ML estimates:

Calculations on a (110)-oriented monoclinic NdB3O6 surface (C2/c, No. 15) (from the bulk band edges) with ML-DFT-HSE06 (remark: 4f levels left out) yield an ionization potential (IP) of 8.16 eV.
Calculations on the (001) surface of Ba2InO3Br (P4/nmm) (from the bulk band edges) with ML-DFT-HSE06 yield an ionization potential (IP) of 6.64 eV.
Calculations on a (001)-oriented triclinic Rb2Cr2O7 surface (P-1, No. 2) (from the bulk band edges) with ML-DFT-r2SCAN yield an ionization potential (IP) of 7.03 eV.
Calculations on a (111)-oriented monoclinic LuInO3 surface (C2/c, No. 15) (from the bulk band edges) with ML-DFT-r2SCAN yield an ionization potential (IP) of 6.44 eV.
With ML-DFT-HSE06, we obtain for a (010)-oriented orthorhombic SrUGe2O8 surface (Cmcm, No. 63) (from the bulk band edges) an ionization potential (IP) of 7.61 eV.
With ML-r2SCAN+U, we obtain for a (101)-oriented monoclinic CrSbO4 surface (C2/m, No. 12) (from the bulk band edges) an ionization potential (IP) of 6.78 eV.
Calculations on a (21-30)-oriented hexagonal SrAs2O6 surface (P6_3/mcm, No. 193) (from the bulk band edges) with ML-r2SCAN+rVV10 yield an ionization potential (IP) of 8.02 eV.
With ML-DFT-r2SCAN, we obtain for a (010)-oriented triclinic Fr4Cs3Pa2Sb3H12F12 surface (P-1, No. 2) (from the bulk band edges) an ionization potential (IP) of 2.46 eV.